To the reader: each result here is what a machine-learned model estimates the named functional would give, not a calculation or measurement. Some random noise has been added.

Note on the Ba(110)/B-ended VB2(0001) (aluminium diboride structure) boundary decorated with 1.50 ML of N (remark: not checked against measurements): relaxed work of adhesion with ML-estimated r2SCAN is 2.06 J/m².
Result for the Ag(001)/rock salt-type VC(001) stack with 1.2e15 B atoms per square centimetre between the layers (remark: this method has passed no lab check, and failed one on pairs that react), ML-estimated r2SCAN+rVV10 level, relaxed work of separation (cost per unit area of detaching the film, with the impurity on the more favourable face): 2.2 J/m2.
The entry for the Rh(111)/TiO2(101) (rutile structure) interface with 1.1e15 H atoms per square centimetre (remark: this method failed a lab check: a work of adhesion's change between two substrates) records the ML-estimated r2SCAN+rVV10 interfacial work of separation as 0.5 J/m².
Our ML-estimated r2SCAN estimate of the segregation energy (energy change on moving the dopant from inside the semiconductor to its most stable interface site) for Al at a site normally held by Si at the amorphous Al0.6Nd0.4O1.5/Si(001) interface (remark: an idealized interface; a learned potential made the glass) is -1.52 eV.
With exchange and correlation described by ML-estimated HSE06, the binding energy (cost of moving the two defects far apart, all species neutral) for Ge containing the In_Ge substitutional defect and the Te-on-Ge substitution as nearest neighbours is 1.6 eV.
Modelling an interface between Pd2Ge (Fe2P type) and Si(111) containing the As_Si substitutional defect (remark: an idealized interface) with ML-estimated r2SCAN, one finds that the segregation energy (minimum dopant energy over interface sites minus its energy within the semiconductor) is -0.4 eV.
This section concerns the nearest-neighbour configuration of the Mn interstitial and substitutional Bi on the S site in MoS2 (P63/mmc), whose pair stabilization energy (energy saved by combining two neutral defects into a neutral complex) in ML-estimated HSE06 is 0.9 eV.
In the case of the Cd(0001)/B-ended CuAl2-type Mo2B(001) interface with an amount of C equivalent to 0.87 ML (remark: not checked against measurements), the relaxed film-substrate work of separation from ML-estimated r2SCAN is about 0.44 J/m².
Estimated pair dissociation energy (energy needed to split the neutral pair into isolated neutral defects) for substitutional Mn on the Zn site paired with one Mn atom in place of a host Ga atom at nearest-neighbour distance in InGaZnO4 (ML-estimated HSE06): 0.7 eV.
The ML-estimated r2SCAN value of the impurity-modified work of separation for Fe2P-type Pd2Si(10-11) covered first with 5.9 atoms/nm² of S and then with Ta(110) (remark: not checked against measurements) is 0.76 J/m².
Within ML-estimated HSE06, the defect binding energy (pair and separate parts all uncharged, positive means bound) for the Be_Ge substitutional defect as a nearest neighbour of a single Pt atom replacing Si in SiGe (F-43m) comes to about 0.51 eV.
In this work, the binding energy (separated minus paired, all defects neutral) for a complex of the Co interstitial and an interstitial Co atom at nearest-neighbour separation in SiGe, ordered as zinc blende (the real alloy is random) at the ML-estimated HSE06 level is 1.0 eV.
For the Au(001)-on-lithium niobate-type LiTaO3(10-10) interface carrying 8.5 F atoms per square nanometre (remark: not checked against measurements), ML-estimated r2SCAN gives the work of separation as 1.09 J/m2.
Note on the Ta/SiGe(110) interface with Cr at an interstitial site (remark: an idealized interface): best-site segregation energy with ML-estimated r2SCAN is about -2.9 eV.
Within ML-estimated r2SCAN, the relaxed work of separation for SiC(110) (zinc blende structure) covered first with Ti impurities at 8.4e14 cm⁻² and then with Ni(001) (remark: not checked against measurements) comes to 3.3 J/m².
Going by ML-estimated r2SCAN, the interfacial work of separation (both surfaces relaxed, impurity retained by the one that binds it more strongly) for an overlayer of La(001) on YF3(010) (β-YF3 structure) with a sheet density of 8.4e14 C atoms per cm² at the buried interface (remark: not checked against measurements) should be 1.0 J/m2.
Turning to a layer of Cu(111) on a substrate of IrO2(101) (rutile structure) with 14.3 atoms/nm² of O sandwiched between them (remark: this method has passed no lab check, and failed one on pairs that react), the ML-estimated r2SCAN+rVV10 relaxed adhesion energy (work per area to split the interface, minimized over which surface keeps the impurity) amounts to 2.04 J/m².
